Estimates, from a fitted model

# ML-estimated electrical resistivity [μΩ-cm]; ML-estimated Debye temperature [K]
Cr1.3Co0.7As | 230 390
Mg9Cd2Sr | 23 310
C0.934Gd2.98InMn0.02Sb0.025 | 200 260
Eu2IrRh3 | 69 220
YGeSn (P63mc, No. 186) | 43 280
MoNiV | 53 430
Zr2GdNaGe3 | 120 270
IrGa3Pr2 | 120 250
SrCo2S2 | 150 320
MnGa3 | 61 360
Pd1.08Bi0.15Ge0.85 | 54 240
Ta0.89Mo0.11 | 23 270
Sr3LaSi0.8Ge0.2 | 210 180
Co0.92Re0.08Sb2 | 90 330
Fe6SeS2 | 260 320
iron monoantimonide | 260 320